Surrogate-model predictions

{"compound": "tetragonal Nb5Te4(110)/cubic NaCl(100) junction", "method": "ML-estimated r²SCAN+rVV10", "remark": "this method failed a lab check: work of separation", "work of separation [J/m²]": 0.19}
{"compound": "cubic Nb3Al2C(100)/W(100) [Im-3m] junction", "method": "ML-estimated r²SCAN+rVV10", "work of separation [J/m²]": 6.07}
{"compound": "cubic Cs(111)/trigonal Ag2BaS2(0001) junction", "method": "ML-estimated r²SCAN+rVV10", "remark": "this method failed a lab check: work of separation", "work of separation [J/m²]": 0.45}
{"compound": "cubic YPt3(111)/cubic K2PdCl6(111) junction", "method": "ML-estimated r²SCAN+rVV10", "remark": "this method failed a lab check: work of separation", "work of separation [J/m²]": 1.47}
{"compound": "tetragonal BaMoO4(001)/orthorhombic CoAsS(100) junction", "method": "ML-estimated r²SCAN+rVV10", "work of separation [J/m²]": 0.94}
{"compound": "La(111) on top of LiF(001) (rock salt structure)", "method": "ML-estimated r²SCAN+rVV10", "remark": "this method failed a lab check: a work of adhesion's change between two substrates", "work of separation [J/m²]": 0.3}
{"compound": "hexagonal Re(10-11)/cubic CuCl(110) junction", "method": "ML-estimated r²SCAN+rVV10", "remark": "this method failed a lab check: work of separation", "work of separation [J/m²]": 1.91}
{"compound": "P4/mmm MnIr(110) on P-4m2 AlGaAs2(100) [zincblende (110)]", "method": "ML-estimated r²SCAN+rVV10", "remark": "this method failed a lab check: work of separation", "work of separation [J/m²]": 2.58}